Si32.2Al1.3O66.4 glass was studied in ML-r2SCAN with HSE06's shift (remark: a learned potential made the glass; this method failed a lab check), where its predicted optical band gap (Tauc) equals 7.84 eV.